Estimates, from a fitted model

Columns: ML-estimated band gap [eV]; ML-estimated melting point [K]; ML-estimated modulus of rigidity [GPa]; ML-estimated Debye temperature θ_D [K]
KInGe0.15Sn0.85S4: 2.61 1002 10 189
Na1.5Li0.5MnGeO4: 3.45 1340 30 414
OS5: 2.67 362 6.4 193
BaTl2SnSe3.8S0.2: 1.60 1027 13 146
Ag2HgSe2: 0.82 922 14 139
LaH3Se2O9: 5.11 782 20 313
P-6m2 Yb0.1Mo0.9Se2: 1.21 1514 30 242
MnTb2SrS5: 1.81 1749 35 276
PCo3S4Cl: 1.51 1192 32 329
CsYSe0.5O1.5: 3.69 1709 31 257
Tl2Cd0.9Be0.1SnTe4: 0.65 903 11 129
LaSbSe2S: 0.98 1253 23 211
Rb0.6Na2.4As: 0.84 985 12 246
RbFeSbO3F2: 2.41 1209 30 314
Sr0.6Ba1.4AsSbSe5: 1.38 1045 16 185
Zn5.73GaSn0.27O8: 3.09 1876 49 434
C2/c LiLu0.08Cr0.92S2: 1.39 1505 42 401
Pt0.98Fe0.02S2: 0.88 1314 36 248
AgB3P2S10: 2.77 785 12 247
FeSbSe2Br: 1.20 881 14 178
Li2SrGeSe4: 2.54 1217 19 237
Cr2NaAg3S5: 1.05 1206 26 230
InLiGe3Se8: 2.21 903 14 198
Ce0.3Ga0.7Se: 1.64 1415 23 221